Rough figures, taken from calculations and perturbed at random

| compound | symmetry | case | method | remark | result |
|---|---|---|---|---|---|
| 4H-SiC | P63mc | nearest-neighbour configuration of an extra F atom between lattice sites and interstitial F | approximate HSE06 | - | energy released by the reaction F_i(-1) + F_i(+1) → F_i–F_i(0) 1.51 eV |
| monoclinic HfO2 | - | complex of C in place of one O atom and a C atom occupying an O site | approximate HSE06 | C_O–C_O(+8) may not be converged; the host may rearrange around C_O–C_O(+8); the host may rearrange around C_O(+6); C_O(+6) may not be converged; a level of C_O–C_O may be missing | binding energy (positive if they attract) (Fermi level at the host's own trapped hole's level) -10.16 eV |
| silicon | - | nearest-neighbor pair of a vacancy on the Si site and Zn at a Si site | approximate HSE06 | - | complex binding energy for total charge -2 1.8 eV |
| rock-salt MgO | - | vacancy of O next to interstitial H | approximate HSE06 | the atom fills the vacancy | E_B (neutral) 3.37 eV |
| α-quartz SiO2 | P3221 | Zr-on-Si substitution immediately neighbouring C at a site normally held by O | approximate HSE06 | C_O–Zr_Si(-1) has rearranged away from the named sites | complex binding energy for total charge -1 0.27 eV |
| monoclinic ZrO2 | - | Al occupying one Zr site paired with Ca occupying one Zr site at nearest-neighbour distance | approximate HSE06 | the host may rearrange around Al_Zr–Ca_Zr(-1); the host may rearrange around Ca_Zr(0) | defect-pair binding energy for Al_Zr(-1) + Ca_Zr(0) → Al_Zr–Ca_Zr(-1) 0.9 eV |
| wurtzite GaN | - | C occupying one Ga site next to one C atom in place of a host Ga atom | approximate HSE06 | - | association energy for C_Ga(+1) + C_Ga(+1) + 4 e⁻ → C_Ga–C_Ga(-2) 2.4 eV |
| Hf0.5Zr0.5O2 in hafnia's polar orthorhombic form, with Hf and Zr in alternate (001) planes | - | Al_Hf-V_O pair | approximate HSE06 | - | complex binding energy, Al_Hf(-1) + v_O(-2) → Al_Hf–v_O(-3) -0.23 eV |
| zinc-blende CdTe | F-43m | F on Te's site next to a vacancy of Cd | approximate HSE06 | - | binding energy (Fermi level at the conduction band's bottom) 1.33 eV |
| zircon-type ZrSiO4 | - | La on the Zr sublattice next to Y at a site normally held by Zr | approximate HSE06 | - | neutral binding energy 0.32 eV |
| wurtzite AlN | P63mc | Zr on the Al sublattice paired with Ca at a site normally held by Al at nearest-neighbour distance | approximate HSE06 | - | binding energy associated with Ca_Al(0) + Zr_Al(+1) → Ca_Al–Zr_Al(+1) 0.16 eV |
| hafnon (HfSiO4) | - | Y-on-Hf substitution directly beside one N atom in place of a host O atom | approximate HSE06 | - | binding energy for N_O(+1) + Y_Hf(-1) → N_O–Y_Hf(0) 0.47 eV |